* orthorhombic Y₂CuSn in Amm2, orthorhombic, (111) face: ML-r2SCAN+rVV10 E_vac − EF 3.7 eV
* tetragonal Zr₄PdCd in P4/mmm, tetragonal, (110) face: ML-DFT-PBEsol E_vac − EF 3.9 eV
* orthorhombic PdPt₂Zn₈ in Immm, orthorhombic, (110) face: ML-DFT-r2SCAN E_vac − EF 4.4 eV
* tetragonal TaMn₂Al₅ in I4/mmm, tetragonal, (110) face: ML-DFT-r2SCAN E_vac − EF 4.4 eV
* monoclinic Ga₂SnGeRh₅ in C2/m, monoclinic, (110) face: ML-DFT-r2SCAN E_vac − EF 4.7 eV
* monoclinic NaHf₃N₄ in C2/m, monoclinic, (001) face: ML-DFT-PBEsol E_vac − EF 2.3 eV
* hexagonal TaCu₂Sn in P6₃/mmc, hexagonal, (101̄3) face: ML-DFT-r2SCAN E_vac − EF 4.5 eV
* orthorhombic Li₂ZnSn in Cmcm, orthorhombic, (110) face: ML-DFT-r2SCAN E_vac − EF 3.5 eV